Surrogate-model predictions

{"compound": "monoclinic HfO2", "system": "Nb_Hf-Li_i complex", "method": "ML-HSE06", "remark": "shallow levels aren't counted", "ε(-1/-2) above the valence band maximum [eV]": 5.66}